Estimates, from a fitted model

Columns: ML-estimated melting point [K]; ML-estimated formation enthalpy [eV/atom]
CuBi(AsSn3)2 590 -0.07
RbNd4SbSe2O6 1700 -2.9
Rb5SiP3 980 -0.56
CeSn 1800 -0.8
AgB3O5 980 -2.2
Nb2.9V0.1Sn0.9 2000 -0.16
Al3InSe6 1300 -1.0
Eu4CN4 1500 -1.1